Li4ScF7 (space group P-1), (100) surface, from the bulk band edges by ML-r²SCAN → ionization potential 8.8 eV
Li2HgB6O11 (space group C2/c), (20-1) surface, from the bulk band edges by ML-r²SCAN → ionization potential 7.4 eV
Ca2NiWO6 (space group P21/c), (10-1) surface, from the bulk band edges by ML-HSE06 → ionization potential 7.5 eV
Na2Zn(CO3)2 (space group R-3), (01-15) surface, from the bulk band edges by ML-HSE06 → ionization potential 7.1 eV
Rb8Sb3Te3PS (space group I-4), (100) surface, from the bulk band edges by ML-r2SCAN+rVV10 → ionization potential 3.3 eV
vacancy-ordered double perovskite cesium hexachlorotitanate(111) surface, from the bulk band edges by ML-HSE06 → ionization potential 7.5 eV
monoclinic W<sub>6</sub>AsCl<sub>17</sub>(110) surface (space group C2/c), from the bulk band edges by ML-r2SCAN+U+rVV10 → ionization potential 6.6 eV
rhombohedral La<sub>2</sub>ZnRuO<sub>6</sub>(0001) surface (space group R-3), from the bulk band edges by ML-r²SCAN → ionization potential 3.6 eV
monoclinic ordered Ca<sub>3</sub>SbAs<sub>0.5</sub>P<sub>0.5</sub>(11-1) surface (space group P2<sub>1</sub>/c), from the bulk band edges by ML-r2SCAN+rVV10 → ionization potential 3.5 eV
monoclinic Li<sub>2</sub>TaO<sub>2</sub>(AsO<sub>4</sub>) (space group C2/c), (11-1) face, from the bulk band edges by ML-HSE06 → ionization potential 8.8 eV
monoclinic Fe(OH)Br(101) surface (space group C2/m), from the bulk band edges by ML-HSE06 → ionization potential 6.1 eV
monoclinic strontium titanate(001) surface (space group P2<sub>1</sub>/m), from the bulk band edges by ML-HSE06 → ionization potential 6.8 eV
InF3 (space group Pnma), (100) surface, from the bulk band edges by ML-r²SCAN → ionization potential 10.9 eV
orthorhombic AgAlTeFe(011) surface (space group I2<sub>1</sub>2<sub>1</sub>2<sub>1</sub>), from the bulk band edges by ML-HSE06 → ionization potential 5.2 eV
orthorhombic Ca<sub>3</sub>AlP<sub>3</sub>(100) surface (space group Cmce), from the bulk band edges by ML-HSE06 → ionization potential 4.2 eV
orthorhombic CaBiO(BO<sub>3</sub>) (space group Pnma), (101) face, from the bulk band edges by ML-HSE06 → ionization potential 6.5 eV